Estimates for ideal, clean interfaces

Within estimated r2SCAN+rVV10, a tetragonal dititanium nitride (110)/cubic YPd₃ (100) stack is found to have an ideal work of separation of 4.74 J/m^2. Within estimated r2SCAN+rVV10, an α-Pt₂Si (101)/rhombohedral Pt₂Te₃ (0001) stack is found to have an ideal work of separation of 1.63 J/m^2. a tetragonal Ti₄O₅ (100)/cubic scandium nitride (100) stack was studied in estimated r2SCAN+rVV10 (remark: this method failed a lab check: work of separation), where its ideal work of separation equals 1.35 J/m^2. Within estimated r2SCAN+rVV10, a tetragonal yttrium disilicide (001)/cubic cadmium fluoride (111) stack (remark: this method failed a lab check: work of separation) is found to have an ideal work of separation of 0.71 J/m^2. P6/mmm ScB2(10-11) on Fm-3m ZrO2(111) was studied in estimated r2SCAN+rVV10 (remark: this method failed a lab check: work of separation), where its ideal work of separation equals 1.61 J/m^2. Within estimated r2SCAN+rVV10, P63/mmc Ti3AlC2(0001) on Fm-3m Al(110) is found to have an ideal work of separation of 3.42 J/m^2. Be(0001) on LiNbO3(11−20) (lithium niobate structure) was studied in estimated r2SCAN+rVV10 (remark: this method failed a lab check: a work of adhesion's change between two substrates), where its ideal work of separation equals 1.36 J/m^2. a hcp osmium (10-11)/hexagonal beryllium oxide (10-10) stack was studied in estimated r2SCAN+rVV10 (remark: this method failed a lab check: work of separation), where its ideal work of separation equals 1.48 J/m^2. a pyrite-type palladium diarsenide (100)/tetragonal boron phosphate (100) stack was studied in estimated r2SCAN+rVV10 (remark: this method failed a lab check: work of separation), where its ideal work of separation equals 0.27 J/m^2. P63/mmc Cr2AlC(0001) on I41/a CaZnF4(112) was studied in estimated r2SCAN+rVV10 (remark: this method failed a lab check: work of separation), where its ideal work of separation equals 1.59 J/m^2. Pm-3m TmTl(110) on Pm-3m CsPbBr3(110) was studied in estimated r2SCAN+rVV10 (remark: this method failed a lab check: work of separation), where its ideal work of separation equals 1.04 J/m^2. a rhombohedral RbSmS₂ (0001)/tetragonal silver indium sulfide (101) stack was studied in estimated r2SCAN+rVV10, where its ideal work of separation equals 0.33 J/m^2. Within estimated r2SCAN+rVV10, a hexagonal LaZn₅ (10-10)/rhombohedral antimony telluride (0001) stack (remark: this method failed a lab check: work of separation) is found to have an ideal work of separation of 1.29 J/m^2. a hexagonal niobium nitride (10-11)/WC-type zirconium monotelluride (10-11) stack was studied in estimated r2SCAN+rVV10, where its ideal work of separation equals 3.02 J/m^2. a hexagonal niobium gallium carbide (0001)/orthorhombic IrGe (101) stack was studied in estimated r2SCAN+rVV10, where its ideal work of separation equals 4.73 J/m^2. a cubic calcium sulfide (100)/spinel zinc chromite (100) stack was studied in estimated r2SCAN+rVV10, where its ideal work of separation equals 1.51 J/m^2.